compound & space group & theory & predicted energy band gap [eV] \\
\hline
intermetallic Sn$_{2}$AgZn$_{7}$ & P$\bar{4}$m2 & ML-r2SCAN & 0.00 \\
K3NaTaCu6SbS8 & P-1 & ML-r2SCAN+rVV10 & 1.54 \\
K$_{2}$Sr$_{14}$Ge$_{3}$Te$_{9}$ & P1 & ML-r2SCAN+rVV10 & 1.11 \\
ytterbium yttrium nickel sulfide YbY$_{11}$Ni$_{2}$S$_{10}$ & Pmmm & ML-r2SCAN & 0.00 \\
vanadium ruthenium germanide V$_{3}$Ru$_{4}$Ge & Pmmm & ML-r2SCAN & 0.00 \\
cesium tin selenide CsSn$_{7}$Se$_{14}$ & R$\bar{3}$ & ML-r2SCAN+rVV10 & 0.00 \\
ScTi2Mn9 & R-3m & ML-r2SCAN & 0.00 \\
Mg$_{2}$Ta$_{2}$Ga$_{2}$GeP$_{4}$N$_{4}$ & Pmn2$_{1}$ & ML-r2SCAN+rVV10 & 0.26 \\